{"formula": "Sc₂In₂Si₃O₁₀", "sg": "No. 185", "xc": "ML-r²SCAN", "static k value": 17.6}